Surrogate-model predictions

Calculations on a B–N defect pair (B<sub>Hf</sub>–N<sub>O</sub>) in monoclinic HfO<sub>2</sub> with surrogate HSE06 yield an association energy for (B<sub>Hf</sub>-N<sub>O</sub>)<sup>+3</sup> from B<sub>Hf</sub><sup>-1</sup> + N<sub>O</sub><sup>+4</sup> (> 0 is attractive) of 3.96 eV.
With estimated HSE06, we obtain for a Ti–vacancy defect pair (Ti<sub>Ga</sub>–V<sub>As</sub>) in CuAu-type InGaAs<sub>2</sub> (an ordered alloy) an association energy for Fermi level at the conduction band minimum (> 0 is attractive) of 0.16 eV.
With ML-estimated HSE06, we obtain for an Al–Mn defect pair (Al<sub>Si</sub>–Mn<sub>i</sub>) in diamond cubic Si an association energy for (Al<sub>Si</sub>-Mn<sub>i</sub>)<sup>+1</sup> from Al<sub>Si</sub><sup>-1</sup> + Mn<sub>i</sub><sup>+2</sup> (> 0 is attractive) of 1.2 eV.
Calculations on Li on Ca's site next to Li on Ca's site in CaF2 (space group Fm-3m) with ML-HSE06 yield an association energy for (Li<sub>Ca</sub>-Li<sub>Ca</sub>)<sup>-1</sup> from Li<sub>Ca</sub><sup>-1</sup> + Li<sub>Ca</sub><sup>0</sup> (> 0 is attractive) of 0.46 eV.
Calculations on C on W's site next to Sn on W's site in 2H-WSe2 (space group P63/mmc) with ML-HSE06 yield an association energy for neutral pair from neutral constituents (> 0 is attractive) of 0.47 eV.
With ML-predicted HSE06, we obtain for a Be–C defect pair (Be<sub>Mg</sub>–C<sub>O</sub>) in MgO (space group Fm-3m) an association energy for (Be<sub>Mg</sub>-C<sub>O</sub>)<sup>-2</sup> from Be<sub>Mg</sub><sup>0</sup> + C<sub>O</sub><sup>-2</sup> (> 0 is attractive) of 1.14 eV.
With surrogate HSE06, we obtain for a Zr–Cr defect pair (Zr<sub>Ga</sub>–Cr<sub>i</sub>) in beta-Ga<sub>2</sub>O<sub>3</sub> an association energy for (Zr<sub>Ga</sub>-Cr<sub>i</sub>)<sup>+2</sup> from Zr<sub>Ga</sub><sup>+1</sup> + Cr<sub>i</sub><sup>+1</sup> (> 0 is attractive) of -0.4 eV.
Calculations on an In–H defect pair (In<sub>Zr</sub>–H<sub>i</sub>) in m-ZrO<sub>2</sub> with ML-HSE06 yield an association energy for neutral pair from neutral constituents (> 0 is attractive) of 4.88 eV.
Calculations on a B–Te defect pair (B<sub>Si</sub>–Te<sub>N</sub>) in beta-Si<sub>3</sub>N<sub>4</sub> with ML-predicted HSE06 yield an association energy for Fermi level in the middle of the gap (> 0 is attractive) of 1.9 eV.
With estimated HSE06, we obtain for a Na–W defect pair (Na<sub>Ga</sub>–W<sub>Ga</sub>) in zinc-blende GaSb (space group F-43m) an association energy for neutral pair from neutral constituents (> 0 is attractive) of 0.98 eV.
Calculations on Mg on Al's site next to interstitial vanadium (V, which isn't a vacancy) in wurtzite AlN (space group P63mc) with estimated HSE06 yield an association energy for (Mg<sub>Al</sub>-vanadium<sub>i</sub>)<sup>-1</sup> from Mg<sub>Al</sub><sup>-1</sup> + vanadium<sub>i</sub><sup>0</sup> (> 0 is attractive) of 0.36 eV.
Calculations on Ag on Hf's site next to interstitial Na in HfZrO4 (space group Pc) (an ordered alloy) with surrogate HSE06 yield an association energy for Fermi level at the conduction band minimum (> 0 is attractive) of 0.73 eV.
Calculations on a Re–Ti defect pair (Re<sub>Mo</sub>–Ti<sub>Mo</sub>) in 2H-MoS<sub>2</sub> (space group P6<sub>3</sub>/mmc) with ML-HSE06 yield an association energy for (Re<sub>Mo</sub>-Ti<sub>Mo</sub>)<sup>0</sup> from Re<sub>Mo</sub><sup>+1</sup> + Ti<sub>Mo</sub><sup>-1</sup> (> 0 is attractive) of 0.44 eV.
Calculations on a Sc–Na defect pair (Sc<sub>W</sub>–Na<sub>i</sub>) in 2H-WS<sub>2</sub> (space group P6<sub>3</sub>/mmc) with ML-predicted HSE06 yield an association energy for (Sc<sub>W</sub>-Na<sub>i</sub>)<sup>-1</sup> from Sc<sub>W</sub><sup>-2</sup> + Na<sub>i</sub><sup>+1</sup> (> 0 is attractive) of 0.97 eV.
With estimated HSE06, we obtain for C on Zn's site next to Nb on Zn's site in wurtzite ZnO (space group P63mc) an association energy for (C<sub>Zn</sub>-Nb<sub>Zn</sub>)<sup>+5</sup> from C<sub>Zn</sub><sup>+2</sup> + Nb<sub>Zn</sub><sup>+3</sup> (> 0 is attractive) of -1.39 eV.
With ML-predicted HSE06, we obtain for a La–Mn defect pair (La<sub>Al</sub>–Mn<sub>Al</sub>) in alpha-Al<sub>2</sub>O<sub>3</sub> (space group R-3c) an association energy for (La<sub>Al</sub>-Mn<sub>Al</sub>)<sup>0</sup> from La<sub>Al</sub><sup>0</sup> + Mn<sub>Al</sub><sup>0</sup> (> 0 is attractive) of 0.43 eV.
With estimated HSE06, we obtain for a Zr–Co defect pair (Zr<sub>Be</sub>–Co<sub>i</sub>) in wurtzite BeO (space group P6<sub>3</sub>mc) an association energy for Fermi level at the conduction band minimum (> 0 is attractive) of 1.07 eV.
With ML-estimated HSE06, we obtain for an As–Li defect pair (As<sub>Ga</sub>–Li<sub>Ga</sub>) in zinc-blende GaAs (space group F-43m) an association energy for Fermi level at the conduction band minimum (> 0 is attractive) of 0.19 eV.
With estimated HSE06, we obtain for a Nb–vacancy defect pair (Nb<sub>B</sub>–V<sub>B</sub>) in hexagonal BN an association energy for (Nb<sub>B</sub>-V<sub>B</sub>)<sup>-3</sup> from Nb<sub>B</sub><sup>0</sup> + V<sub>B</sub><sup>-3</sup> (> 0 is attractive) of 2.57 eV.
Calculations on a Zr–H defect pair (Zr<sub>In</sub>–H<sub>i</sub>) in zinc-blende InP with surrogate HSE06 yield an association energy for (Zr<sub>In</sub>-H<sub>i</sub>)<sup>0</sup> from Zr<sub>In</sub><sup>+1</sup> + H<sub>i</sub><sup>-1</sup> (> 0 is attractive) of 0.79 eV.
Calculations on a N–vacancy defect pair (N<sub>O</sub>–V<sub>N</sub>) in Si<sub>2</sub>N<sub>2</sub>O (space group Cmc2<sub>1</sub>) with surrogate HSE06 yield an association energy for (N<sub>O</sub>-V<sub>N</sub>)<sup>+2</sup> from N<sub>O</sub><sup>+1</sup> + V<sub>N</sub><sup>+1</sup> (> 0 is attractive) of 1.11 eV.
With estimated HSE06, we obtain for a Mg–Si defect pair (Mg<sub>Cd</sub>–Si<sub>Te</sub>) in zinc-blende CdTe an association energy for (Mg<sub>Cd</sub>-Si<sub>Te</sub>)<sup>-2</sup> from Mg<sub>Cd</sub><sup>0</sup> + Si<sub>Te</sub><sup>-2</sup> (> 0 is attractive) of 0.05 eV.
Calculations on a Hf–Se defect pair (Hf<sub>In</sub>–Se<sub>O</sub>) in InGaZnO<sub>4</sub> (space group P2/m) (an ordered alloy) with ML-HSE06 yield an association energy for neutral pair from neutral constituents (> 0 is attractive) of -0.08 eV.
With surrogate HSE06, we obtain for a F–Co defect pair (F<sub>O</sub>–Co<sub>i</sub>) in argutite (GeO<sub>2</sub>) an association energy for (F<sub>O</sub>-Co<sub>i</sub>)<sup>0</sup> from F<sub>O</sub><sup>+1</sup> + Co<sub>i</sub><sup>+1</sup> + 2 e⁻ (> 0 is attractive) of 0.16 eV.